triclinic Sc11V3O24 (P1, no. 1)
functional: ML-r²SCAN
optical permittivity ε_opt: 5.0

monoclinic NaMnCl4 (C2/c, no. 15)
functional: ML-r2SCAN+rVV10
mh*: 6 m_e

tetragonal NaCa2Ga2P2F (I4/mmm, no. 139)
functional: ML-GGA-PBEsol
electrical resistivity at 300 K: 38 μΩ cm

monoclinic Na2Ti2S7 (C2/c, no. 15)
functional: ML-r²SCAN
mh*: 2.1 m_e

Be3W gate on a-Al2O3, with 2 interfacial O atoms per nm²
functional: ML-r²SCAN
remark: a learned potential made the glass; this method failed a lab check
EWF: 4.0 eV

orthorhombic BeSi2GeAs2 (Pmc21, no. 26), Si-site vacancy
functional: ML-r2SCAN with HSE06 band edges
remark: further charges may be stable
(0/-1) defect level above the top of the valence band: 0.5 eV

monoclinic Sn9Pt4Pb3S32 (P21, no. 4)
functional: ML-r2SCAN+rVV10
predicted bandgap energy: 1.0 eV

rhombohedral FrBa2Ni2F9 (R3m, no. 160)
functional: ML-HSE
optical permittivity ε_opt: 2.5

monoclinic Zn2TeSe (Cm, no. 8), Al-on-Zn substitution, in the growth limit that most favours this defect
functional: ML-r2SCAN+rVV10 with HSE06 band edges
remark: further charges may be stable
energy of defect formation with the Fermi level at the gap centre: 0.2 eV

amorphous Sn67Si20Hf13 oxide
functional: ML-r2SCAN with HSE06's shift
remark: a learned potential made the glass; this method failed a lab check
predicted optical band gap Eg from the Tauc plot: 3.0 eV

orthorhombic HoRuSi (Pnma, no. 62)
functional: ML-r²SCAN
enthalpy of formation: -0.9 eV per atom

orthorhombic LaO(O2) (Pmmn, no. 59)
functional: ML-r2SCAN+rVV10
predicted bandgap energy: 0.0 eV

tetragonal AgInSiSe4 (I-4, no. 82)
functional: ML-r²SCAN
predicted bandgap energy: 1.8 eV

triclinic Ca2Au2NiGa3 (P1, no. 1)
functional: ML-r²SCAN
predicted bandgap energy: 0.0 eV

monoclinic Ga14Se5 (P21/m, no. 11)
functional: ML-r2SCAN+rVV10
predicted bandgap energy: 0.0 eV

rhombohedral SrLaSbTe (R3m, no. 160), Li-on-Sr substitution
functional: ML-DD-RSH-CAM
remark: further charges may be stable
(0/-1) defect level above the top of the valence band: 0.0 eV

tetragonal TaO2(101) covered by orthorhombic Ga(001), fit 2
functional: ML-r2SCAN+rVV10
remark: this method failed a lab check
W_sep: 1.3 J/m²

AgNbO3/K0.5Ag0.5TaO3 heterojunction, pseudomorphic on PrScO3(001)
functional: an ML model of a dielectric-dependent hybrid+SOC
remark: this method failed a lab check
conduction-band offset (K0.5Ag0.5TaO3 minus AgNbO3): 0.7 eV

monoclinic Sr3Ho4Sn2Pd3O15 (P21/c, no. 14), (10-1) slab, from the bulk band edges
functional: ML-HSE
remark: 4f levels left out
E_vac − E_VBM: 5.0 eV

La3Pd on amorphous Al2O3
functional: ML-r²SCAN
remark: a learned potential made the glass; this method failed a lab check
EWF: 3.4 eV

rhombohedral CaNd2Pt2 (R-3, no. 148)
functional: ML-r²SCAN
plasma frequency: 2.3 eV

monoclinic LaPr7Nb8O32 (C2, no. 5)
functional: ML-r2SCAN+rVV10
G: 54 GPa

LaCu3Si (I4mm)
functional: ML-r²SCAN
predicted bandgap energy: 0.0 eV

monoclinic C14H16N6O4 (P21, no. 4)
functional: ML-r2SCAN+rVV10
predicted bandgap energy: 3.1 eV

tetragonal BCrTlO6 (P42nm, no. 102), (110) slab, from the bulk band edges
functional: ML-HSE
E_vac − E_VBM: 8.2 eV

Sn(100) on ZrO2(111) (baddeleyite structure)
functional: ML-r2SCAN+rVV10 with HSE06 band edges
ΦBn: 1.2 eV

orthorhombic Ca2CoGaO5 (Cmc21, no. 36)
functional: ML-r2SCAN+U
bulk modulus B: 121 GPa

tetragonal Sc5Be2Al5Pd3Au3 (P4/nmm, no. 129), (100) slab
functional: ML-RPBE
E_ads(O) from RPBE: -2.7 eV

C14H8S2 (I4/mmm)
functional: ML-r2SCAN+rVV10
mh*: 4 m_e

orthorhombic MgZr2TeO8 (Cmmm, no. 65), Al-on-Zr substitution
functional: ML-r2SCAN with HSE06 band edges
remark: further charges may be stable
(+1/0) defect level above the top of the valence band: 1.0 eV

monoclinic CsRb3Mg2I8 (Pm, no. 6)
functional: ML-r2SCAN+rVV10
electron band mass: 0.4 m_e

tetragonal Ca2MnScSe6 (I-4m2, no. 119)
functional: ML-r²SCAN
bulk modulus B: 50 GPa